ML-HSE06 gives Ba2NO24PSi6W3 (Pc) an electronic polarizability of 40.8 Å³ per formula unit. ML-r²SCAN predicts that Ca3Hf4Rh8Sc4Sr (P3) has an energy of cohesion of 5.35 eV per atom. ML-r²SCAN+U shifted to the HSE06 gap predicts that the lithium cobalt titanium oxide Li4CoTiO6 (P-3m1) has an α_dir(589 nm) of 0.0 per μm. ML-r²SCAN with spin–orbit coupling gives the thallium sodium magnesium fluoride TlNaMgF6 (P42nm) a r2SCAN band gap with spin-orbit coupling of 4.17 eV.